Formula & Method & Remark & Young's modulus E [GPa] \\
\hline
non-crystalline Al$_{0.44}$Sc$_{0.24}$Hf$_{0.24}$Zr$_{0.08}$O$_{0.664}$N$_{0.664}$ & ML-r2SCAN+rVV10 & a learned potential made the glass & 161 \\
a-Ta$_{45}$Ge$_{35}$Nb$_{20}$ & ML-DFT-r2SCAN & a learned potential made the glass; the modulus is about 15% above a fully relaxed glass's & 158 \\
non-crystalline 93SiO$_2$–3.7B$_2$O$_3$–3.2Al$_2$O$_3$ (mol%) & ML-r2SCAN+rVV10 & a learned potential made the glass & 65 \\
non-crystalline Sb$_{38}$Ag$_7$Se$_{27}$Te$_{28}$ & ML-r2SCAN+rVV10 & a learned potential made the glass & 22.1 \\
non-crystalline La$_{56}$As$_{22}$Se$_{22}$ & ML-r2SCAN+rVV10 & a learned potential made the glass & 48.7 \\
non-crystalline Si$_{0.74}$Al$_{0.26}$O$_{1.407}$N$_{0.309}$ & ML-r2SCAN+rVV10 & a learned potential made the glass & 108 \\
non-crystalline 63ZrO$_2$–24HfO$_2$–13SiO$_2$ (mol%) & ML-r2SCAN+rVV10 & a learned potential made the glass & 131 \\
non-crystalline 35.1P$_2$O$_5$–50TiO$_2$–14.9SiO$_2$ (mol%) & ML-r2SCAN+rVV10 & a learned potential made the glass & 66 \\